Properties predicted by machine learning for possibly hypothetical materials.

Crystal	Space group	Functional	Remark	Result
Ca2Cu2Sn3	C2/m	ML-r2SCAN meta-GGA	-	plasmonic FOM (−Re ε/Im ε) at 633 nm 0.40
Co₉₀Al₆P₄ glass	-	ML-r2SCAN meta-GGA	a learned potential made the glass	mean coordination 12.5
NH₄Co(HCS₂)Cl₂	C2/c	ML-r²SCAN+U+rVV10	-	predicted volume deformation potential of the band gap aV 1.00 eV
NiIrCuSb	F-43m	ML-r2SCAN meta-GGA	-	magnetic moment 0.001 μB per atom